{"formula": "Ca2BPt3Al4", "sg": "P4/m, No. 83", "xc": "ML-r2SCAN", "predicted fundamental gap including spin–orbit effects [eV]": 0.00}
{"formula": "Mg2GaSbO6", "sg": "R3, No. 146", "xc": "ML-r2SCAN", "hole effective mass m_h* in the (001) plane [m_0]": 4.6}
{"formula": "La2SiGe2AsRh4", "sg": "C2/m", "xc": "ML-r2SCAN", "ε_2 at 0.5 eV excluding the intraband (Drude) term": 50}
{"formula": "TaNi6Ga", "sg": "Fm-3m, No. 225", "xc": "ML-r2SCAN", "maximum local magnetic moment [μB]": 0.161}
{"formula": "Nb2VFe2Pt2", "sg": "P-3m1, No. 164", "xc": "ML-r2SCAN", "ω_p,min [eV]": 2.79}
{"formula": "Sc2SnGe3S8", "sg": "Pbam", "xc": "ML-r2SCAN shifted to the HSE06 gap", "long-wavelength birefringence": 0.119}
{"formula": "GaAl2P3", "sg": "Cc, No. 9", "case": "at 300 K", "xc": "ML-r2SCAN+rVV10", "percentage contribution of four-phonon processes to the scattering of heat-carrying phonons": 5.41}
{"formula": "Ba2Mn2PO3Cl7", "sg": "P21/c, No. 14", "xc": "ML-r2SCAN+U", "energy of the next same-spin conduction band above the lowest conduction band [eV]": 0.01}
{"formula": "RbGaCl2F2", "sg": "P4/mmm, No. 123", "xc": "ML-r2SCAN+rVV10 shifted to the HSE06 gap", "index of refraction n for 589 nm light": 1.62}
{"formula": "SrIn2SeP", "sg": "Pnma", "xc": "ML-r2SCAN+rVV10", "mass per unit volume [g/cm^3]": 5.31}
{"formula": "Ag3Ti3S8", "sg": "R-3m, No. 166", "xc": "ML-r2SCAN", "elastic stiffness constant C33 [GPa]": 108}
{"formula": "La6CoPd", "sg": "I4/mmm, No. 139", "xc": "ML-r2SCAN", "reflectance (λ = 450 nm) [%]": 59.5}